# Estimates from a network trained on simulations for real and hypothetical materials (not calculations)

crystal	functional	remark	formation energy [eV/atom]
glassy Ta0.87Zr0.13	ML-r2SCAN	a learned potential made the glass	0.2